In place of calculations or measurements, all entries below give a machine-learned model's estimate of what the named method would yield. Some random noise has been added.

When a defect pair of interstitial vanadium and interstitial Zn in 2H-WSe₂ (P6₃/mmc) is treated with ML-predicted HSE06, the pair binding energy (neutral defects, isolated defects minus complex) is 1.1 eV.
Next is an interface between RhO2 and Si (110) containing S on a host lattice site (remark: an idealized interface), where ML-predicted r²SCAN puts the segregation energy (negative when the best interface site is more stable than a site inside the semiconductor) at -3.51 eV.
For reference, the ML-predicted r2SCAN+rVV10 relaxed separation work (lower of the values for leaving the impurity on the film or on the substrate) for Al (111)/Si3N4 (10-10) (β-silicon nitride structure) with Zr at a dose of 6.8e14 cm^-2 between film and substrate (remark: this method failed its lab check) is 3.3 J m⁻².
As for an interstitial Zn atom sitting between the Os film and the Ge (111) surface (remark: an idealized interface), the dopant segregation energy with ML-predicted r²SCAN comes out at -1.4 eV.
With exchange and correlation described by ML-predicted r²SCAN, the interfacial work of separation for the Rh (111)/MoN (10-11) (δ-MoN type) stack with 2/3 ML of Mg between the layers (remark: not checked against measurements) is 2.3 J m⁻².
For Pt3Sn (111) bonded to Pd-ended PdCoO2 (0001) (delafossite type) with F at a coverage of 2/3 ML in between (remark: not checked against measurements), ML-predicted r²SCAN gives the impurity-modified work of separation as about 1.2 J m⁻².
In the ML-predicted r²SCAN description of interstitial O where TaAl3 meets Ge (110) (remark: an idealized interface), the best-site segregation energy is -3.8 eV.
With exchange and correlation described by ML-predicted HSE06, the trapping energy (energy released when the neutral cluster binds one more neutral interstitial) for a cluster of one S substituted next to a vacancy in diamond cubic Si (Fd-3m) with an interstitial B atom attached is 5.57 eV.
